Machine-learning estimates, not calculations

Compound	Functional	Remark	Work of separation per unit area [J/m^2]
Ti₂AlN (0001)/ZnAs₂ (100) stack	ML-estimated r²SCAN+rVV10	this method failed a lab check: work of separation	2.41
CoGe₂ (111)/cubic CdS (110) stack	ML-estimated r²SCAN+rVV10	this method failed a lab check: work of separation	1.07
PdHg (111)/TbHg (100) stack	ML-estimated r²SCAN+rVV10	-	3.19
Nb₃B₄ (101)/TbMg (110) stack	ML-estimated r²SCAN+rVV10	-	3.08
LuIr₂ (111)/Ti₂O₃ (0001) stack	ML-estimated r²SCAN+rVV10	-	3.72
Ag₂F (011̄1)/Na₂HgO₂ (001) stack	ML-estimated r²SCAN+rVV10	this method failed a lab check: work of separation	0.47
Pm-3m HfIr3(100) on F-43m ZnSe(110)	ML-estimated r²SCAN+rVV10	this method failed a lab check: work of separation	2.21
W₅Si₃ (110)/HgCdO₂ (111̄) stack	ML-estimated r²SCAN+rVV10	this method failed a lab check: work of separation	3.17
ScPt (110)/CuSbS₂ (001) stack	ML-estimated r²SCAN+rVV10	this method failed a lab check: work of separation	1.95
V₃B₄ (001)/CuCrO₂ (11̄02) stack	ML-estimated r²SCAN+rVV10	this method failed a lab check: work of separation	2.54
Pnnm NiSb2(101) on R-3m CuRhO2(10-14)	ML-estimated r²SCAN+rVV10	this method failed a lab check: work of separation	1.63
Ta₅Ge₃ (110)/Ta (110) stack	ML-estimated r²SCAN+rVV10	-	4.55